Estimated by a model fitted to DFT

According to ML-estimated r2SCAN+rVV10, trigonal SrZn2As2(10-11) on triclinic HfZrO4(101) [baddeleyite (-101)] has a work of separation W_sep of 1.02 J/m².
At the ML-estimated r2SCAN+rVV10 level, rhombohedral Ni3Se2(01-12) on tetragonal ZrO2(100) (remark: this method failed a lab check: work of separation) shows a work of separation W_sep of 0.37 J/m².
At the ML-estimated r2SCAN+rVV10 level, cubic FeNi3(110) on monoclinic Te2O5(001) (remark: this method failed a lab check: work of separation) shows a work of separation W_sep of 2.28 J/m².
According to ML-estimated r2SCAN+rVV10, delafossite PtCoO2(0001) on fluorite-type PrH2(110) has a work of separation W_sep of 4.16 J/m².
According to ML-estimated r2SCAN+rVV10, P6422 TaSi2(10-11) on Im-3m Nb(111) has a work of separation W_sep of 4.74 J/m².
At the ML-estimated r2SCAN+rVV10 level, Fm-3m Pt(100) on Pm-3m Ti3AlN(100) shows a work of separation W_sep of 5.49 J/m².
At the ML-estimated r2SCAN+rVV10 level, rutile IrO2(110) on orthorhombic KAs(001) (remark: this method failed a lab check: work of separation) shows a work of separation W_sep of 1.25 J/m².
According to ML-estimated r2SCAN+rVV10, cubic ThN(100) on cubic ZrRu(100) has a work of separation W_sep of 3.41 J/m².